amorphous Hf0.63La0.21Zr0.08Si0.08Ox / ML-r²SCAN+rVV10 (remark: a learned potential made the glass) / formation energy per atom (E_form) -3.7 eV/atom
amorphous Sb–Te–Se (17 at.% Sb, 36 at.% Te and 47 at.% Se) / ML-r²SCAN+rVV10 (remark: a learned potential made the glass) / formation energy per atom (E_form) 0.0 eV/atom
amorphous Co68Ta20Hf12 / ML-r²SCAN (remark: a learned potential made the glass) / formation energy per atom (E_form) 0.0 eV/atom
amorphous Zn59Sn25Se16 oxide / ML-r²SCAN+rVV10 (remark: a learned potential made the glass) / formation energy per atom (E_form) -1.6 eV/atom
amorphous Ag–Ge–Se–S (14 at.% Ag, 10 at.% Ge, 54 at.% Se and 22 at.% S) / ML-r²SCAN+rVV10 (remark: a learned potential made the glass) / formation energy per atom (E_form) 0.0 eV/atom
amorphous Ta0.74Ge0.18Bi0.08Ox / ML-r²SCAN+rVV10 (remark: a learned potential made the glass) / formation energy per atom (E_form) -2.7 eV/atom
amorphous Ge–As–Te (18 at.% Ge, 59 at.% As and 23 at.% Te) / ML-r²SCAN+rVV10 (remark: a learned potential made the glass) / formation energy per atom (E_form) 0.1 eV/atom
amorphous Si0.36Sr0.33Na0.31Ox / ML-r²SCAN+rVV10 (remark: a learned potential made the glass) / formation energy per atom (E_form) -2.9 eV/atom
amorphous W–La (72 at.% W and 28 at.% La) / ML-r²SCAN (remark: a learned potential made the glass) / formation energy per atom (E_form) 0.5 eV/atom
amorphous In–As–Te–Se (30 at.% In, 15 at.% As, 7 at.% Te and 48 at.% Se) / ML-r²SCAN+rVV10 (remark: a learned potential made the glass) / formation energy per atom (E_form) -0.4 eV/atom
amorphous B0.68Si0.2P0.12Ox / ML-r²SCAN+rVV10 (remark: a learned potential made the glass) / formation energy per atom (E_form) -2.6 eV/atom
amorphous Ge36Ga22Se42 / ML-r²SCAN+rVV10 (remark: a learned potential made the glass) / formation energy per atom (E_form) -0.3 eV/atom
amorphous Zr67Mo28Ni5 / ML-r²SCAN (remark: a learned potential made the glass) / formation energy per atom (E_form) 0.1 eV/atom
amorphous Al57Si25Y15B3 oxide / ML-r²SCAN+rVV10 (remark: a learned potential made the glass) / formation energy per atom (E_form) -3.2 eV/atom
amorphous Bi53Fe47 at 2.450 g/cm³ / ML-r²SCAN+rVV10 (remark: a learned potential made the glass) / formation energy per atom (E_form) 0.4 eV/atom
amorphous Sn0.3Zr0.27Zn0.25Ga0.18Ox / ML-r²SCAN+rVV10 (remark: a learned potential made the glass) / formation energy per atom (E_form) -2.3 eV/atom